Estimated by a model fitted to DFT

Crystal & Space group & Case & Functional & Result \\
\hline
β-Si3N4 & - & V_N defect next to S on the N sublattice & surrogate HSE06 & binding energy (positive if they attract) (S_N(+1) + v_N(-1) → S_N–v_N(0)) 1.7 eV \\
polar orthorhombic HfO2 & Pca21 & Si at a site normally held by Hf next to a single As atom replacing O & ML-predicted HSE06 & binding energy (positive if they attract) (As_O(+1) + Si_Hf(0) → As_O–Si_Hf(+1)) 2.08 eV \\
crystalline InGaZnO4, with Ga and Zn ordered in rows & - & Li occupying one In site as a nearest neighbour of Si substituting for Zn & ML-estimated HSE06 & pair binding energy (Li_In(-2) + Si_Zn(+2) → Li_In–Si_Zn(0)) 1.37 eV \\
α-Ge & - & B on Ge's site next to interstitial Mn & surrogate HSE06 & complex binding energy, B_Ge(-1) + Mn_i(+2) → B_Ge–Mn_i(+1) 0.7 eV \\
α-Al2O3 & - & cobalt atom at an interstitial site beside magnesium in place of one aluminum atom & ML-predicted HSE06 & binding energy of the complex formed via Mg_Al(-1) + Co_i(+2) → Mg_Al–Co_i(+1) 1.13 eV \\
bixbyite In2O3 & - & Co_i defect immediately neighbouring one Cl atom in place of a host O atom & ML-predicted HSE06 & neutral binding energy -0.44 eV \\
CaF2 & Fm-3m & nearest-neighbor pair of a Ca_i interstitial and potassium substituting for calcium & surrogate HSE06 & binding energy for all-neutral constituents 8.35 eV \\
alpha-quartz SiO2 & P3221 & nearest-neighbour pair of the Sc-on-Si substitution and C at a site normally held by O & ML-predicted HSE06 & binding energy (attraction positive) for C_O(0) + Sc_Si(-1) → C_O–Sc_Si(-1) -0.37 eV \\